# Output of a DFT surrogate for real and hypothetical materials (not simulated directly)

We ran ML-r2SCAN+rVV10 with HSE06 band edges on a nitrogen substitutional on phosphorus in ordered Sr₀.₅Ca₀.₅P [#189] (growth conditions most conducive to defect formation) (remark: further charges may be stable) and found that its energy of defect formation with the Fermi level at the gap centre is 2.00 eV.
We ran an ML model of the study of a defect (r2SCAN+rVV10, against HSE06's band edges, with one trapped carrier's self-interaction removed) on a carbon substitutional on selenium in Be₃Se₂S [#36] (remark: further charges may be stable) and found that its E_form (mid-gap Fermi level, growth conditions favoring the defect) is 2.42 eV.
We ran ML-r2SCAN with HSE06 band edges on F on S's site in Cu2Ga2SeS3 [C2] (in the growth that favours it most) (remark: further charges may be stable) and found that its energy of defect formation with the Fermi level at the gap centre is 1.52 eV.
We ran an ML model of the study of a defect (r2SCAN, against HSE06's band edges) on a titanium substitutional on aluminum in AlN [#186] (remark: further charges may be stable) and found that its E_form (mid-gap Fermi level, growth conditions favoring the defect) is 1.06 eV.
We ran ML-r2SCAN with HSE06 band edges on interstitial H in Mg2GeO4 [Imma] (in the growth that favours it most) (remark: further charges may be stable) and found that its energy of defect formation with the Fermi level at the gap centre is 0.52 eV.
We ran ML-r2SCAN with HSE06 band edges on a nitrogen substitutional on iridium in IrP₂ [#43] (growth conditions most conducive to defect formation) (remark: further charges may be stable) and found that its energy of defect formation with the Fermi level at the gap centre is 4.05 eV.
When a cobalt substitutional on gallium in ordered In₀.₇₅Ga₀.₂₅P [#215] is calculated with an ML model of the study of a defect (r2SCAN, against HSE06's band edges) (remark: further charges may be stable), the E_form (mid-gap Fermi level, growth conditions favoring the defect) is 1.44 eV.
We ran ML-r2SCAN with HSE06 band edges on a gadolinium substitutional on calcium in ordered Ba₁.₅Ca₀.₅Si [#72] (growth conditions most conducive to defect formation) (remark: further charges may be stable) and found that its energy of defect formation with the Fermi level at the gap centre is -0.26 eV.
When a potassium substitutional on barium in BaF₂ [#29] is calculated with an ML model of the study of a defect (r2SCAN, against HSE06's band edges) (remark: further charges may be stable), the E_form (mid-gap Fermi level, growth conditions favoring the defect) is -1.91 eV.
When a titanium antisite on the selenium site in Zr₂TiSe₆ [#12] (growth conditions most conducive to defect formation) is calculated with ML-r2SCAN with HSE06 band edges (remark: further charges may be stable), the energy of defect formation with the Fermi level at the gap centre is 1.25 eV.
When Bi vacancy in BaBi2ZnO5 [I4/mcm] (in the growth that favours it most) is calculated with ML-r2SCAN with HSE06 band edges (remark: further charges may be stable), the energy of defect formation with the Fermi level at the gap centre is 1.61 eV.
When an aluminum substitutional on silicon in ordered MgGa₂SiSb₃.₅P₀.₅ [#215] (growth conditions most conducive to defect formation) is calculated with ML-r2SCAN with HSE06 band edges (remark: further charges may be stable), the energy of defect formation with the Fermi level at the gap centre is 0.04 eV.
We ran ML-r2SCAN with HSE06 band edges on interstitial phosphorus in SrP₄ [#14] (growth conditions most conducive to defect formation) (remark: further charges may be stable) and found that its energy of defect formation with the Fermi level at the gap centre is 1.55 eV.
We ran an ML model of the study of a defect (r2SCAN+rVV10, against HSE06's band edges) on interstitial hydrogen in CaSc₂Se₄ [#10] (remark: further charges may be stable) and found that its E_form (mid-gap Fermi level, growth conditions favoring the defect) is 1.39 eV.
When Y vacancy in La2YScS6 [R-3] (in the growth that favours it most) is calculated with ML-r2SCAN with HSE06 band edges (remark: further charges may be stable), the energy of defect formation with the Fermi level at the gap centre is 1.28 eV.
When a manganese substitutional on antimony in chalcopyrite CdSiSb₂ (growth conditions most conducive to defect formation) is calculated with ML-r2SCAN+rVV10 with HSE06 band edges (remark: further charges may be stable), the energy of defect formation with the Fermi level at the gap centre is 1.19 eV.